# Approximate values from a learned model (not first-principles results)

ML-DFT-r2SCAN run on GaPdSi in C2/m, #12 finished: DOS(EF) = 0.264 per eV per atom
ML-DFT-r2SCAN run on Y6Mg23Sn in Fm-3m finished: DOS(EF) = 0.579 per eV per atom
ML-DFT-r2SCAN run on Co3Ni4Li in Immm, #71 finished: DOS(EF) = 0.74 per eV per atom
ML-DFT-r2SCAN run on Pd3CrLa2As4 in P-4m2, #115 finished: DOS(EF) = 0.346 per eV per atom
ML-DFT-r2SCAN run on Ba2In32Fe7Ag29Au3 in P-6m2 finished: DOS(EF) = 0.387 per eV per atom
ML-DFT-r2SCAN run on SrTi2Ga6 in Immm finished: DOS(EF) = 0.381 per eV per atom
ML-DFT-r2SCAN run on In2Ga3Mo5Se4S6 in P-6m2 finished: DOS(EF) = 0.230 per eV per atom
ML-r²SCAN+rVV10 run on CeSb2 in Cmce, #64 finished: DOS(EF) = 0.540 per eV per atom